Estimated by a model fitted to DFT

formula & method & remark & work of separation W_sep [J/m²] \\
\hline
Pnma Sr2Ge(001) with a Fm-3m Al(100) overlayer & ML-estimated r2SCAN+rVV10 & this method failed a lab check: work of separation & 1.15 \\